Calculated results with some random noise added

| formula | space group | system | theory | remark | result |
|---|---|---|---|---|---|
| zinc-blende boron nitride | F$\bar{4}$3m | Cr$_\text{i}$ diffusion, q = +2, unpaired electrons: 2 | approximate HSE06 | - | migration barrier in all three dimensions 2.39 eV |
| WS2 | P63/mmc | In migration by the interstitial mechanism, bulk 2H, charge +1 | approximate r2SCAN | r2SCAN's barrier changed by -0.28 eV from the smaller supercell to the larger, so it may not be converged in the cell's size | E$_{mig}$ within the (0 0 1) plane 1.5 eV |
| TiC | Fm-3m | In migration by the vacancy mechanism, rock-salt, on Ti's site, paired with a vacancy of Ti | approximate r2SCAN | The search reached its limit of time before it had tried every likely hop, so a lower path is likelier than usual; The C atoms round a vacancy of Ti can bond to each other in many ways, of which a search meets only some | migration barrier in all three dimensions 5.84 eV |
| zinc-blende indium monophosphide | F$\bar{4}$3m | Al$_\text{i}$ diffusion, q = +3 | approximate HSE06 | - | migration barrier in all three dimensions 1.64 eV |
| tetragonal strontium titanium trioxide | I4/mcm | Br$_\text{i}$ diffusion, q = -1 | approximate r2SCAN | r2SCAN's barrier changed by +0.34 eV from the smaller supercell to the larger, so it may not be converged in the cell's size | migration barrier in all three dimensions 2 eV |
| monoclinic hafnium(IV) oxide | P2$_{1}$/c | migration of the Y$_\text{Hf}$–V$_\text{Hf}$ pair, q = -5 | approximate r2SCAN | The guest and the vacancy have formal charges of one sign, so they may repel, and be kept together only by the definition | migration energy (E$_{m}$) parallel to [0 0 1] 2.25 eV |
| diamond-cubic elemental silicon | Fd$\bar{3}$m | La$_\text{i}$ diffusion, q = +3 | approximate HSE06 | At the highest saddle the closed shell isn't the lowest electronic state; If the spin changes on the way, to 2 unpaired electrons, the barrier in r2SCAN could be as low as 0.94 eV; If the spin changes on the way, to 2 unpaired electrons, the barrier in HSE06 could be as low as 1.17 eV | migration barrier in all three dimensions 1.54 eV |
| garnet Y$_{3}$Al$_{5}$O$_{12}$ | Ia$\bar{3}$d | Si$_\text{i}$ diffusion, q = +2 | approximate r2SCAN | 1 of the search's elastic bands or relaxations gave no result, which could hide a lower path; In r2SCAN a form with the displaced host atom further from the guest, or the host further rearranged, lies up to 0.4 eV below the lowest compact form | migration barrier in all three dimensions 1.21 eV |
| zinc-blende aluminium arsenide | F$\bar{4}$3m | migration of the Ge$_\text{Al}$–V$_\text{Al}$ pair, q = -2 | approximate r2SCAN | - | migration barrier in all three dimensions 2.29 eV |
| 3C-carborundum | F$\bar{4}$3m | migration of the N$_\text{Si}$–V$_\text{Si}$ pair, q = +1, unpaired electrons: 2 | approximate HSE06 | In r2SCAN a form with the empty site further from the guest, or the host further rearranged, lies up to 0.4 eV below the lowest compact form; In r2SCAN the search met a form with two or more host atoms on other elements' sites, 6.0 eV under the path's top; The r2SCAN search in 128 sites also met a path whose top is at only about 4.5 eV | migration barrier in all three dimensions 5.25 eV |
| zircon-type ZrSiO$_{4}$ | I4$_{1}$/amd | In$_\text{i}$ diffusion, q = +1 | approximate r2SCAN | - | migration energy (E$_{m}$) parallel to [0 0 1] 0.36 eV |
| GaP | F-43m | Li migration by the interstitial mechanism, zinc-blende, charge +1 | approximate HSE06 | - | migration barrier in all three dimensions 0.84 eV |